Rough figures, taken from calculations and perturbed at random.

If approximate DFT (r2SCAN) is used for diffusion of interstitial C in bixbyite yttrium(III) oxide (2- charge state), the resulting upper bound on the migration barrier (in all three dimensions) is 2.03 eV.
When C migration by the interstitial mechanism in Ga2O3 (C2/m, β-phase, charge +4) is treated with approximate DFT (r2SCAN), the upper bound on the migration barrier (in all three dimensions) is about 2.07 eV.
In the case of diffusion of interstitial Zn in orthorhombic yttrium trifluoride (neutral charge state), the upper bound on the migration barrier (in all three dimensions) from approximate DFT (r2SCAN) is 1.03 eV.
Note on diffusion of interstitial Cu in β-gallia (1+ charge state): upper bound on the migration barrier (in all three dimensions) with approximate DFT (r2SCAN) is 2.0 eV.
